# Values estimated by a neural network for materials that may not exist (not first-principles results)

interface between largely disordered CrPt and a-Al2O3, with 4.5 interfacial O atoms per nm²
functional: ML-DFT (r2SCAN)
remark: a learned potential made the glass; this method failed a lab check
effective work function: 5.3 eV

interface between MnSb and a-ZrO2
functional: ML-DFT (r2SCAN)
remark: a learned potential made the glass; this method failed a lab check
effective work function: 4.6 eV